melt-quenched amorphous Si0.83Ti0.09Sc0.08O1.193N0.511
functional: ML-HSE06
remark: a learned potential made the glass
estimated electronic gap counting tail states: 3.35 eV

melt-quenched amorphous La0.44Si0.43Y0.13O0.986N0.486
functional: ML-r²SCAN
remark: a learned potential made the glass
estimated electronic gap counting tail states: 3.11 eV

melt-quenched amorphous As14Sb23Si14Te35Ga14
functional: ML-r2SCAN+D3
remark: a learned potential made the glass
estimated gap without tail states: 1.15 eV

amorphous Si85Ni15 oxide
functional: ML-r²SCAN
remark: a learned potential made the glass
estimated electronic gap counting tail states: 4.23 eV

melt-quenched amorphous 53.3SiO2-18.3La2O3-17.8SrO-10.7TiO2 (mol%)
functional: ML-HSE06
remark: a learned potential made the glass
estimated electronic gap counting tail states: 5.01 eV

amorphous Se93Ti7 oxide
functional: ML-HSE06
remark: a learned potential made the glass
estimated electronic gap counting tail states: 4.08 eV

melt-quenched amorphous Si0.91Sc0.09O1.496N0.306
functional: ML-r²SCAN
remark: a learned potential made the glass
estimated electronic gap counting tail states: 3.57 eV

melt-quenched amorphous Ge11Se77Te12
functional: ML-HSE06
remark: a learned potential made the glass
estimated gap without tail states: 1.99 eV